Surrogate-model predictions

compound & functional & separation work [J/m2] \\
\hline
LaOCl(001)/ZnCr$_2$O$_4$(100) junction & estimated r2SCAN+rVV10 & 1.33 \\
Pd$_2$B(110)/TaTe$_4$(100) junction & estimated r2SCAN+rVV10 & 1.15 \\